Surrogate-model predictions

SrMg₂As₂ (101̄1) (P3̄m1) covered by TbZn (111) (Pm3̄m) / ML-predicted r2SCAN+rVV10 (remark: this method failed a lab check: work of separation) / ideal work of separation 1.41 J m-2
HoMg (110) (Pm3̄m) covered by CrB₄ (101) (Pnnm) / ML-predicted r2SCAN+rVV10 / ideal work of separation 3.3 J m-2
GeSe (100) (Pnma) covered by BaCu₄S₃ (011) (Cmcm) / ML-predicted r2SCAN+rVV10 / ideal work of separation 0.48 J m-2
α-cristobalite-structured SiO₂ (101) with a Cd (0001) overlayer / ML-predicted r2SCAN+rVV10 (remark: this method failed a lab check: a work of adhesion's change between two substrates) / ideal work of separation 0.27 J m-2
YNi₂ (110) (Fd3̄m) covered by Pt₂Ge (101̄1) (P6̄2m) / ML-predicted r2SCAN+rVV10 / ideal work of separation 3.9 J m-2
YH₂ (111) (Fm3̄m) covered by MoB (001) (I4₁/amd) / ML-predicted r2SCAN+rVV10 / ideal work of separation 2.82 J m-2
SrZn₂As₂ (0001) (P3̄m1) covered by Ag₅SbS₄ (110) (Cmc2₁) / ML-predicted r2SCAN+rVV10 / ideal work of separation 0.58 J m-2
Ta₂Se (001) (P4/nmm) covered by YGe (111) (Cmcm) / ML-predicted r2SCAN+rVV10 / ideal work of separation 0.73 J m-2
MoS₂ (0001) (P6₃/mmc) covered by LaPt₂ (110) (Fd3̄m) / ML-predicted r2SCAN+rVV10 (remark: this method failed a lab check: work of separation) / ideal work of separation 1.11 J m-2
SrZn₂As₂ (101̄1) (P3̄m1) covered by Hf (0001) (P6₃/mmc) / ML-predicted r2SCAN+rVV10 (remark: this method failed a lab check: work of separation) / ideal work of separation 1.85 J m-2
Ti-ended Ti₅Si₃ (101̄1) with a K (110) overlayer / ML-predicted r2SCAN+rVV10 (remark: this method has passed no lab check, and failed one on pairs that react) / ideal work of separation 0.91 J m-2
Pnma TiB(001) on I-43m Pd16S7(110) / ML-predicted r2SCAN+rVV10 / ideal work of separation 4.01 J m-2
Fm-3m Au(110) on I4/mmm CsAuCl3(112) / ML-predicted r2SCAN+rVV10 (remark: this method failed a lab check: work of separation) / ideal work of separation 0.68 J m-2
CaF₂ (111) (Fm3̄m) covered by SrPo (100) (Fm3̄m) / ML-predicted r2SCAN+rVV10 / ideal work of separation 0.32 J m-2
BaF₂ (110) (Fm3̄m) covered by ScPdSb (100) (F4̄3m) / ML-predicted r2SCAN+rVV10 / ideal work of separation 0.79 J m-2
Ni₃S₂ (011̄2) (R32) covered by Hf₅Si₃ (101̄0) (P6₃/mcm) / ML-predicted r2SCAN+rVV10 / ideal work of separation 4.1 J m-2